Rough figures, taken from calculations and perturbed at random

| Formula | System | Method | Remark | Result |
|---|---|---|---|---|
| zircon-type HfSiO4 | Al on Si's site | approximate HSE06 | - | 0/-1 thermodynamic level below the CBM 6.64 eV |
| anatase TiO2 | N_O-H_i pair | approximate HSE06 | the host may rearrange around N_O–H_i(+8); N_O–H_i(+8) may not be converged; N_O–H_i(+6) may not be converged | CBM-referenced depth of ε(+8/+6) 2.25 eV |
| monoclinic HfO2 | S on the O sublattice directly beside the V_Hf defect | approximate HSE06 | the host may rearrange around S_O–v_Hf(+4); S_O–v_Hf(0) can rearrange into a lower defect; S_O–v_Hf can rearrange into a lower defect | distance of the +4/0 level below the conduction band 3.33 eV |
| wurtzite GaN | vacant Ga site directly beside the H interstitial | approximate HSE06 | - | 0/-1 thermodynamic level below the CBM 1.84 eV |
| silicon | extra F atom between lattice sites directly beside substitutional Zn on the Si site | approximate HSE06 | - | 0/-1 thermodynamic level below the CBM 1.2 eV |
| wurtzite AlN | nearest-neighbour pair of an empty Al lattice site and one C atom in place of a host N atom | approximate HSE06 | C_N–v_Al(+3) can rearrange into a lower defect; C_N–v_Al(+3) may not be converged; C_N–v_Al(+2) can rearrange into a lower defect; C_N–v_Al(+2) may not be converged; C_N–v_Al can rearrange into a lower defect | charge transition level (+3/+2) below the conduction band minimum 5.04 eV |
| zinc-blende ZnSe | vacancy on the Se sublattice next to a vacant Se site | approximate HSE06 | - | transition level below conduction band (+4/+2) 1.69 eV |
| sapphire (Al2O3) | O_i interstitial | approximate HSE06 | - | charge transition level (+1/0) below the conduction band minimum 6.78 eV |